Properties predicted by machine learning for real and hypothetical materials (not calculations).

According to ML-r²SCAN+rVV10, LaCd(100)/As2O5(100) (remark: this method failed a lab check) has a W_sep of 5.98 J/m². At the ML-r²SCAN+rVV10 level, MgB2(10-11)/CuRhO2(10-14) (remark: this method failed a lab check) shows a W_sep of 3.39 J/m². According to ML-r²SCAN+rVV10, Mo(110)/BaWO4(101) (remark: this method failed a lab check) has a W_sep of 0.69 J/m². At the ML-r²SCAN+rVV10 level, Y2SiO5(11-1)/RbLuSe2(10-14) (remark: this method failed a lab check) shows a W_sep of 0.91 J/m². At the ML-r²SCAN+rVV10 level, Al(111)/Cr5B3(101) (remark: this method failed a lab check) shows a W_sep of 3.99 J/m². At the ML-r²SCAN+rVV10 level, Fm-3m PrH2(111) on R-3c AlF3(10-14) (remark: this method failed a lab check) shows a W_sep of 1.09 J/m². According to ML-r²SCAN+rVV10, YGa2(0001)/HfO2(001) [Pbca], fit 3 (remark: this method failed a lab check) has a W_sep of 2.23 J/m². At the ML-r²SCAN+rVV10 level, BaCu2S2(100)/trigonal GeO2(10-10) (remark: this method failed a lab check) shows a W_sep of 1.84 J/m². According to ML-r²SCAN+rVV10, MgF2(101)/Ge(111) (remark: this method failed a lab check) has a W_sep of 0.47 J/m². According to ML-r²SCAN+rVV10, Ta2Ni(101)/Cu(111) (remark: this method failed a lab check) has a W_sep of 4.00 J/m². At the ML-r²SCAN+rVV10 level, YZn(110)/OsAl2(101) (remark: this method failed a lab check) shows a W_sep of 2.97 J/m². At the ML-r²SCAN+rVV10 level, BeSiN2(100)/AlB2(0001), fit 2 (remark: this method failed a lab check) shows a W_sep of 2.59 J/m². According to ML-r²SCAN+rVV10, Bi2O3(010)/CuS(0001) (remark: this method failed a lab check) has a W_sep of 0.75 J/m². At the ML-r²SCAN+rVV10 level, MoO3(100)/tetragonal BaTiO3(100) (remark: this method failed a lab check) shows a W_sep of 0.53 J/m². According to ML-r²SCAN+rVV10, PrB6(111)/Ta2Si(101) (remark: this method failed a lab check) has a W_sep of 2.80 J/m². At the ML-r²SCAN+rVV10 level, PrOCl(001)/AgI(100) (remark: this method failed a lab check) shows a W_sep of 0.22 J/m². At the ML-r²SCAN+rVV10 level, NbAs(101)/NdGa2(0001) (remark: this method failed a lab check) shows a W_sep of 2.90 J/m². At the ML-r²SCAN+rVV10 level, GaAs(110)/CuAl(001) (remark: this method failed a lab check) shows a W_sep of 1.52 J/m². According to ML-r²SCAN+rVV10, ScAl3(111)/NiSi(111) (remark: this method failed a lab check) has a W_sep of 3.04 J/m². At the ML-r²SCAN+rVV10 level, NiMnSb(111)/SrMg2N2(0001) (remark: this method failed a lab check) shows a W_sep of 1.77 J/m². According to ML-r²SCAN+rVV10, Ag(100)/Sc2Se3(001) (remark: this method failed a lab check) has a W_sep of 0.89 J/m². At the ML-r²SCAN+rVV10 level, Pm-3m SmRh(110) on I-42d CuBSe2(110) (remark: this method failed a lab check) shows a W_sep of 1.80 J/m². At the ML-r²SCAN+rVV10 level, P42/mnm MgF2(100) on P4/nmm NaMgAs(001) (remark: this method failed a lab check) shows a W_sep of 0.24 J/m². According to ML-r²SCAN+rVV10, CuAl(11-2)/Mg(0001) (remark: this method failed a lab check) has a W_sep of 1.87 J/m².